Surrogate-model predictions

{"formula": "orthorhombic N2OSi2", "sg": "No. 36", "case": "lithium-for-silicon substitution adjacent to a carbon-for-oxygen substitution (LiSi–CO)", "xc": "ML-DFT-HSE06", "remark": "shallow levels aren't counted", "Ec − ε(2-/3-) [eV]": 1.96}
{"formula": "fluorite-type CaF2", "sg": "No. 225", "case": "diffusion of interstitial aluminum, 1- charge state", "xc": "surrogate DFT-r2SCAN", "migration barrier [eV]": 0.94}
{"formula": "diamond cubic Si", "sg": "Fd-3m", "case": "N on Si's site next to interstitial Li", "xc": "estimated DFT-HSE06", "pair binding energy (N_Si× + Li_i• → (N_Si-Li_i)•, > 0 is attractive) [eV]": 0.31}
{"formula": "rutile O2Ti", "sg": "No. 136", "case": "oxygen-site vacancy adjacent to a strontium-for-titanium substitution (VO–SrTi)", "xc": "ML-estimated DFT-HSE06", "remark": "shallow levels aren't counted", "ε(2+/0) − Ev [eV]": 0.69}
{"formula": "zinc-blende SiGe", "sg": "F-43m", "case": "As on Si's site next to interstitial Mn, an ordered alloy", "xc": "surrogate DFT-HSE06", "pair binding energy (p-type limit, EF = Ev, > 0 is attractive) [eV]": -0.47}
{"formula": "wurtzite OZn", "sg": "No. 186", "case": "diffusion of interstitial gallium, 1+ charge state", "xc": "estimated DFT-r2SCAN", "migration barrier [eV]": 0.85}
{"formula": "monoclinic O2Zr", "case": "lanthanum-for-zirconium substitution adjacent to an indium-for-zirconium substitution (LaZr–InZr)", "xc": "ML-estimated DFT-HSE06", "remark": "shallow levels aren't counted", "ε(+/0) − Ev [eV]": 0.41}
{"formula": "monoclinic HfO2", "case": "oxygen-site vacancy adjacent to a nitrogen-for-oxygen substitution (VO–NO)", "xc": "estimated DFT-HSE06", "remark": "shallow levels aren't counted", "Ec − ε(0/-) [eV]": 1.31}